- amorphous Al2O3-SnO2-Ga2O3 (30.8 mol% Al2O3 and 23.1 mol% Ga2O3, balance SnO2): ML-r2SCAN+rVV10 (remark: a learned potential made the glass) E-modulus 140 GPa
- cubic LaAlO3(100)/trigonal GeO2(10-11) stack: ML-r2SCAN+rVV10 (remark: this method failed a lab check) work of separation 2.20 J/m^2
- Zr6OI12 (R-3, #148): ML-r2SCAN+rVV10 formation enthalpy -1.28 eV per atom
- ringwoodite (Mg2SiO4), Li substitutional on Mg (Li_Mg), at the chemical potential limit most favorable to the defect: ML-r2SCAN with HSE06 band edges (remark: further charges may be stable) formation energy (EF = Eg/2) -0.15 eV
- ZnCuV2Se7 (P-1): ML-r2SCAN+U modulus of elasticity in shear 12.9 GPa
- BaSrMnGe2O7 (R32): ML-r2SCAN+U and HSE06 static dielectric constant κ 12.1
- La3ScO6 (lanthanum scandium oxide) (Ia-3, #206), interstitial O diffusion, ion charge: -2, path: the easiest: ML-r2SCAN on a learned potential's paths Em 1.05 eV
- VS6N3O4(100) surface (C2/c, #15), from the bulk band edges: ML-r2SCAN+U ionization potential 6.25 eV
- Ag2CdHfSe3S (Cm), interstitial Ag: an ML model of the study of a defect (r2SCAN+rVV10, against HSE06's band edges) (remark: further charges may be stable) ΔHf of the defect at EF = E_VBM + Eg/2 in its most favorable growth limit 0.68 eV
- amorphous Ge19Se73Te8: ML-r2SCAN+rVV10 (remark: a learned potential made the glass) E-modulus 13.5 GPa
- InPS homobilayer: ML-r2SCAN+rVV10 (remark: this method failed a lab check) work of separation 0.351 J/m^2
- Ac4MnNi2PtO12 (P1, #1): ML-r2SCAN+U hole effective mass mh* 1.19 m_e